Estimates, from a fitted model

Columns: ML-estimated band gap [eV]; ML-estimated enthalpy of formation ΔH_f [eV/atom]; ML-estimated linear coefficient of thermal expansion [ppm/K]; ML-estimated high-frequency dielectric constant
KLuMo1.98W0.02O8: 3.8, -2.51, 15.3, 3.54
Cu2Mn(GeS3)2: 2.2, -0.55, 8.8, 6.9
ScV2BiO8: 2.5, -2.49, 7.1, 5.2
ZrSnO4: 4.8, -2.90, 4.2, 4.25
SrFe6Si6C10: 0.8, -0.12, 8.5, 12.0
V2NiW2O10: 1.6, -2.25, 8.6, 5.5
Ca5PN5 (Cm): 2.1, -1.15, 12.6, 4.84
Ba6Sr4Ni3Ge8O29: 3.7, -2.49, 11.9, 3.20
Co2Te3S1.6O6.4: 2.9, -1.06, 14.3, 4.58
Ge0.16Sn0.84O2 (P42/mnm): 3.8, -1.97, 4.6, 3.98
silicon mononitride (C2/m): 3.6, -1.17, 7.1, 4.51
AgAlCs8N2F6: 2.6, -1.99, 27.8, 2.93
Al0.23Ga0.77AgO2: 2.6, -1.63, 7.6, 5.1
Lu0.75Yb0.25VO4: 3.6, -3.15, 4.0, 3.87
In2Ge3WO11: 3.4, -1.95, 5.4, 3.79
La5Ni6O4S7: 0.77, -1.94, 14.9, 8.5
Ga0.95Cl0.05N: 3.4, -0.72, 4.4, 4.94
Cu2Ga1.8Al0.2TeSe3: 1.6, -0.53, 9.5, 8.0
Ca2GaBO5: 5.6, -2.98, 8.6, 3.05
Co0.2Ru0.8CO3: 2.3, -1.22, 8.6, 4.48
Co3Li2O6 (Pnnm): 1.3, -1.57, 14.2, 5.9
Cd2Br2N2C: 3.6, -0.38, 17.8, 3.84
CsEuPSe4: 2.0, -1.22, 22.5, 4.90
TlScSeS: 1.2, -1.46, 15.8, 8.2